{"formula": "Ba3Fe2Ge4O14", "sg": "C2", "xc": "ML-HSE06", "electronic permittivity": 3.45}
{"formula": "CoSe₂S₅", "sg": "C2/c, #15", "xc": "ML-r2SCAN+rVV10 and HSE06", "electronic permittivity": 7.71}
{"formula": "K3NiH5", "sg": "Cmcm", "xc": "ML-HSE06", "electronic permittivity": 3.24}
{"formula": "Sr₂PbB₆O₁₂", "sg": "R3̄, #148", "xc": "ML-r2SCAN", "electronic permittivity by r2SCAN": 2.94}